Calculated results with some random noise added

1. monoclinic HfO2 (P21/c), Ba_Hf-S_O complex: approximate HSE06 (remark: Ba_Hf–S_O(+4) may not be converged) E(+4/+2) − E_VBM 1.49 eV